Within ML-r2SCAN+U shifted to the HSE06 gap, NaYAs2O7 (#5) is found to have a static index of refraction (electronic only) of 1.7.

GeSb(PO4)3 (#161) was studied in ML-r2SCAN shifted to the HSE06 gap, where its static index of refraction (electronic only) equals 1.6.

Li21YAl7N15 (#72) was studied in ML-r2SCAN shifted to the HSE06 gap, where its static index of refraction (electronic only) equals 2.1.

Within ML-r2SCAN shifted to the HSE06 gap + spin-orbit coupling, Ac14TmCoSb7H24 (P-1) is found to have a static index of refraction (electronic only) of 3.1.

ordered CsLiSe0.5S0.5 (#99) was studied in ML-r2SCAN+rVV10 shifted to the HSE06 gap, where its static index of refraction (electronic only) equals 2.0.

Within ML-r2SCAN shifted to the HSE06 gap, Na3Sc3ZrSe8 (#166) is found to have a static index of refraction (electronic only) of 2.6.

B12H10Mg2N16 (#2) was studied in ML-r2SCAN+rVV10 shifted to the HSE06 gap, where its static index of refraction (electronic only) equals 1.8.

KBaZrF7 (#62) was studied in ML-r2SCAN shifted to the HSE06 gap, where its static index of refraction (electronic only) equals 1.52.